# Estimates from a network trained on simulations for real and hypothetical materials (not calculations)

Calculations on hexagonal Sr3MgGa4Si3Sn2 (P-62m, No. 189) with ML-r2SCAN meta-GGA yield a spectral width of the indefinite-permittivity range of 0.00 eV.
With ML-r2SCAN meta-GGA, we obtain for AlIr3 (I4/mmm) a spectral width of the indefinite-permittivity range of 0.00 eV.
Calculations on rhombohedral Ba2MgAu (R3m, No. 160) with ML-r2SCAN+rVV10 yield a spectral width of the indefinite-permittivity range of 0.00 eV.
With ML-r2SCAN meta-GGA, we obtain for rhombohedral Sc3In3VS8 (R-3m, No. 166) a spectral width of the indefinite-permittivity range of 0.00 eV.
Calculations on monoclinic Sc2MgRh2 (C2/m, No. 12) with ML-r2SCAN meta-GGA yield a spectral width of the indefinite-permittivity range of 0.00 eV.
With ML-r2SCAN meta-GGA, we obtain for monoclinic Zr4Fe5Ni15 (P21/m, No. 11) a spectral width of the indefinite-permittivity range of 0.00 eV.
With ML-r2SCAN meta-GGA, we obtain for triclinic Ni2Zn4W5 (P-1, No. 2) a spectral width of the indefinite-permittivity range of 0.00 eV.
Calculations on tetragonal HfZr4Zn (P4/mmm, No. 123) with ML-r2SCAN meta-GGA yield a spectral width of the indefinite-permittivity range of 0.00 eV.
Calculations on Ca2Cu3Ga4Ge (P-4m2) with ML-r2SCAN meta-GGA yield a spectral width of the indefinite-permittivity range of 0.00 eV.
With ML-r2SCAN meta-GGA, we obtain for orthorhombic Sr18Zn2SnPd3 (Amm2, No. 38) a spectral width of the indefinite-permittivity range of 0.00 eV.
Calculations on tetragonal HfNb5Pt2 (I4, No. 79) with ML-r2SCAN meta-GGA yield a spectral width of the indefinite-permittivity range of 0.00 eV.
Calculations on monoclinic As2Ge2Te (C2/c, No. 15) with ML-r2SCAN meta-GGA yield a spectral width of the indefinite-permittivity range of 0.00 eV.
With ML-r2SCAN meta-GGA, we obtain for Ba2PdAuIn4 (Amm2) a spectral width of the indefinite-permittivity range of 0.00 eV.
With ML-r2SCAN meta-GGA, we obtain for monoclinic Sr2Pd2Au (C2/c, No. 15) a spectral width of the indefinite-permittivity range of 0.00 eV.
With ML-r2SCAN meta-GGA, we obtain for rhombohedral Sc2Mn2C (R-3m, No. 166) a spectral width of the indefinite-permittivity range of 0.00 eV.
Calculations on tetragonal NiCu4Ag5 (P4/mmm, No. 123) with ML-r2SCAN meta-GGA yield a spectral width of the indefinite-permittivity range of 0.00 eV.
With ML-r2SCAN meta-GGA, we obtain for tetragonal CaZnIn2Ni2Ge2 (I-4m2, No. 119) a spectral width of the indefinite-permittivity range of 0.00 eV.
With ML-r2SCAN meta-GGA, we obtain for Hf3In5 (P4/mmm) a spectral width of the indefinite-permittivity range of 0.00 eV.
Calculations on rhombohedral Y2AlN (R-3m, No. 166) with ML-r2SCAN meta-GGA yield a spectral width of the indefinite-permittivity range of 0.00 eV.
With ML-r2SCAN meta-GGA, we obtain for tetragonal Cu2Zr (I-4m2, No. 119) a spectral width of the indefinite-permittivity range of 0.00 eV.
With ML-r2SCAN meta-GGA, we obtain for tetragonal YZnIn4Ga (P4/mmm, No. 123) a spectral width of the indefinite-permittivity range of 0.00 eV.
Calculations on orthorhombic BaSrAgAl (Amm2, No. 38) with ML-r2SCAN meta-GGA yield a spectral width of the indefinite-permittivity range of 0.00 eV.
With ML-r2SCAN meta-GGA, we obtain for orthorhombic AlV2Cr4GaCo9 (Fmm2, No. 42) a spectral width of the indefinite-permittivity range of 0.00 eV.
With ML-r2SCAN meta-GGA, we obtain for In5Ge7 (C2/m) a spectral width of the indefinite-permittivity range of 0.00 eV.
With ML-r2SCAN+rVV10, we obtain for trigonal Ba8Hf3Zn6BiP4Au2 (P31m, No. 157) a spectral width of the indefinite-permittivity range of 0.00 eV.
With ML-r2SCAN+rVV10, we obtain for monoclinic IrTe2 (C2, No. 5) a spectral width of the indefinite-permittivity range of 0.00 eV.
With ML-r2SCAN meta-GGA, we obtain for tetragonal Sr2PdN4Sb3 (P-4m2, No. 115) a spectral width of the indefinite-permittivity range of 0.52 eV.
With ML-r2SCAN meta-GGA, we obtain for tetragonal Ca2RhIr3Ga4 (P-4m2, No. 115) a spectral width of the indefinite-permittivity range of 0.00 eV.
With ML-r2SCAN meta-GGA, we obtain for Hf3TiFe8 (R3m) a spectral width of the indefinite-permittivity range of 0.00 eV.
With ML-r2SCAN meta-GGA, we obtain for Ba2RhTeZn (P21/m) a spectral width of the indefinite-permittivity range of 0.15 eV.
Calculations on PrRh2In (Pmma) with ML-r2SCAN meta-GGA yield a spectral width of the indefinite-permittivity range of 0.00 eV.
With ML-r2SCAN meta-GGA, we obtain for Mg3Hf2In3 (Pmmm) a spectral width of the indefinite-permittivity range of 0.00 eV.